These calculated values have been blurred a little, so none is exact

{"compound": "monoclinic HfO2", "space_group": "P21/c", "system": "Ca on Hf's site next to Ti on Hf's site", "method": "approximate HSE", "remark": "the host may rearrange around Ca_Hf–Ti_Hf(+2); the host may rearrange around Ca_Hf–Ti_Hf(+1)", "transition level ε(1+/2+) measured from the VBM [eV]": 0.1}